Surrogate-model predictions

With estimated r²SCAN, we obtain for vacancy-assisted diffusion of substitutional lanthanum on cobalt sites in fluorite-type cobalt disilicide a migration barrier of 2.85 eV.
Calculations on interstitial niobium diffusion in diamond-cubic silicon (q=+2) with surrogate r²SCAN yield a migration barrier of 2.09 eV.
Calculations on Ru migration by the interstitial mechanism in GaN (P63mc) (wurtzite, charge +1) with estimated r²SCAN yield a migration barrier of 1.22 eV.
Calculations on interstitial titanium diffusion in zinc blende ZnTe (q=0) with ML-predicted HSE yield a migration barrier of 1.17 eV.
Calculations on interstitial hydrogen diffusion in β-gallium(III) oxide (q=-1) with surrogate r²SCAN yield a migration barrier of 1 eV.
Calculations on Co migration by the interstitial mechanism in ZnO (P63mc) (wurtzite, charge +1) with estimated r²SCAN yield a migration barrier of 0.69 eV.
With ML-predicted r²SCAN, we obtain for interstitial yttrium diffusion in fluorite-type calcium fluoride (q=+3) a migration barrier of 2.26 eV.
With ML-r²SCAN, we obtain for In migration by the vacancy mechanism in GeO2 (P42/mnm) (rutile, on Ge's site, paired with a vacancy of Ge, charge -5) a migration barrier of 2.54 eV.
Calculations on Se migration by the vacancy mechanism in InGaAs2 (P-4m2) (ordered zinc-blende, on As's site, paired with a vacancy of As, charge 0) with estimated r²SCAN yield a migration barrier of 2.48 eV.
Calculations on interstitial copper diffusion in 4H-silicon carbide (q=0) with ML-estimated r²SCAN yield a migration barrier of 1.14 eV.
With ML-estimated r²SCAN, we obtain for interstitial tantalum diffusion in cuprite copper(I) oxide (q=+2) a migration barrier of 0.72 eV.
With ML-estimated r²SCAN, we obtain for interstitial bromine diffusion in zinc blende gallium arsenide (q=+3) a migration barrier of 1.52 eV.